# Estimates from a network trained on simulations for possibly hypothetical materials (not simulated directly)

At the ML-r2SCAN meta-GGA level, a film of BePd on BP(110) shows an energy per unit interface area of 1.7 J/m2.
At the ML-r2SCAN meta-GGA level, V and Ba on each other's sites in BaTaVO6 (space group P3) (charge: 0) shows a close anti-site pair energy of 5.3 eV.
According to ML-r2SCAN meta-GGA, a film of Gd on BeTe(001) has an energy per unit interface area of -1.8 J/m2.
According to ML-r²SCAN+rVV10, P₅₀Te₃₅Se₁₅ glass (remark: a learned potential made the glass) has an energy of formation from the elements of 0.1 eV atom⁻¹.
According to ML-r2SCAN meta-GGA, Li₅BiO (space group Cmme, No. 67) has a shear modulus of 28 GPa.
At the ML-r²SCAN+rVV10 level, C₁₂Li₈N₄O₁₄Pr₂ (space group P3, No. 143) shows a hole effective mass m_p* of 11 m₀.
At the ML-r²SCAN+rVV10 level, C4H8AgFN8 (space group P-1) shows a hole effective mass m_p* of 6 m₀.
According to ML-r²SCAN+rVV10, amorphous C37H63 at 2.086 g/cm³ (remark: a learned potential made the glass) has an energy of formation from the elements of 0.0 eV atom⁻¹.
According to ML-r²SCAN and r²SCAN+rVV10, BiSeI (space group Pnma) has a high-frequency dielectric constant of 9.
According to ML-r²SCAN+rVV10, Tl(0001) deposited on N-terminated ε-Fe2N-type Ta₂N(0001) (remark: this method failed a lab check) has an ideal work of separation of 0.9 J/m2.
According to ML-r2SCAN meta-GGA, MgAl₃SiN₅ (space group Pmn2₁, No. 31) has a static dielectric constant of 8.
At the ML-r2SCAN meta-GGA level, a (110) slab of Ba₄MnPa₃O₁₂ (space group Im3̄m, No. 229) shows an E_vac − E_F of 2.5 eV.
At the ML-r²SCAN with HSE06's shift level, (Al₂O₃)₀.₃₅₁(SiO₂)₀.₄₇₃(P₂O₅)₀.₁₇₆ glass (remark: a learned potential made the glass; this method failed a lab check) shows an estimated optical gap E_opt from Tauc extrapolation of 6.8 eV.
According to an ML model of a dielectric-dependent hybrid + SOC, LaLu₀.₅Al₀.₅O₃/Ba₀.₅Sr₀.₅Sn₀.₇₅Ge₀.₂₅O₃, pseudomorphic on KTaO₃(001) (remark: this method failed a lab check) has a conduction-band offset (Ba₀.₅Sr₀.₅Sn₀.₇₅Ge₀.₂₅O₃ minus LaAl₀.₅Lu₀.₅O₃) of -3.8 eV.
At the ML-r2SCAN meta-GGA level, BaCu₂FeS₄ (space group I222, No. 23) shows a plasma energy ħω_p of 0.5 eV.
According to ML-r²SCAN+rVV10, Sn₄S₄Br (space group I4/m, No. 87) has a bulk modulus of 39 GPa.